Estimates from a network trained on simulations for known or invented materials:

1. CoGa3 deposited on aluminum phosphide (110): ML-r2SCAN with HSE06 band edges (remark: this method failed a lab check) electron barrier 0.8 eV
2. nickel monoaluminide deposited on 4H-SiC(0001): ML-r2SCAN with HSE06 band edges (remark: this method failed a lab check) electron barrier 1.3 eV
3. ScNiGa2 deposited on AlGaN2(0001): ML-r2SCAN with HSE06 band edges (remark: this method failed a lab check) electron barrier 1.7 eV
4. Mg3La deposited on c-BN(001): ML-r2SCAN with HSE06 band edges (remark: this method failed a lab check) electron barrier 3.2 eV
5. Pt7Cu deposited on cadmium sulfide (10-10): ML-r2SCAN with HSE06 band edges (remark: this method failed a lab check) electron barrier 0.4 eV
6. ZrCr2 deposited on β-Ga2O3(001): ML-r2SCAN with HSE06 band edges (remark: this method failed a lab check) electron barrier 0.1 eV
7. Ti3Rh5 on BeTe(110): ML-r2SCAN with HSE06 band edges (remark: this method failed a lab check) electron barrier 1.7 eV
8. Nb4N5 deposited on cadmium sulfide (0001): ML-r2SCAN with HSE06 band edges (remark: this method failed a lab check) electron barrier 0.1 eV
9. TaRu deposited on indium phosphide (100): ML-r2SCAN with HSE06 band edges (remark: this method failed a lab check) electron barrier 0.3 eV
10. YPd3 deposited on diamond(100): ML-r2SCAN with HSE06 band edges (remark: this method failed a lab check) electron barrier 4.4 eV
11. MoAl5 on GaN(10-10): ML-r2SCAN with HSE06 band edges (remark: this method failed a lab check) electron barrier 0.7 eV
12. YZn12 on SiGe(001): ML-r2SCAN with HSE06 band edges (remark: this method failed a lab check) electron barrier 0.5 eV
13. TiRh3 deposited on silicon(111), with interfacial Ga: ML-r2SCAN with HSE06 band edges (remark: this method failed a lab check) electron barrier 0.7 eV
14. vanadium diboride deposited on AlGaAs2(110): ML-r2SCAN with HSE06 band edges (remark: this method failed a lab check) electron barrier 0.7 eV
15. ZrAg deposited on c-BN(110): ML-r2SCAN with HSE06 band edges (remark: this method failed a lab check) electron barrier 3.0 eV
16. Au2Ga on Si(001), with segregated In: ML-r2SCAN with HSE06 band edges (remark: this method failed a lab check) electron barrier 0.7 eV